Estimates, from a fitted model

ML-estimated band gap [eV]:
KNa0.3Li0.7P2O6 is 7.45
CaIr4In2Si4 is 0.38
Zr5.82Ti0.18CCl14 is 1.19
SrCdSi0.85Sn0.15S4 is 3.35
Na0.6Li0.15CoO2 is 1.26
Sb0.8I0.2O2 is 2.88
ordered CuIn0.5Al0.5S2 is 2.27
Rb3Zr3Ta2AsSe20 is 1.26
Ba6MgGa6Se16 is 2.45
Ni0.07Mg0.93O is 5.42
ZnAg0.16Cu1.84SiS4 is 3.03
Cs2Rb3Gd3Ge2S11 is 3.32
Ge0.08Pb1.92O3 is 1.98
Cs2SrEuCl6 is 3.19
NaMo1.7SbAs is 0.44
Ga6Si2Ni3Se16 is 1.55
Ag3As0.4Sb0.6S3 is 1.91
Sb0.4Bi0.6SI is 1.65
K3Ta3B2O11.7Se0.3 [P-62m] is 3.97
Ba2.09Ca0.91SiO5 is 5.43
CuZn2AlSe4 [I-42m] is 2.36
Hf0.97P0.03SSe is 1.47
Ba0.6Sr0.4Te is 3.24
LaP2BiO8 is 4.81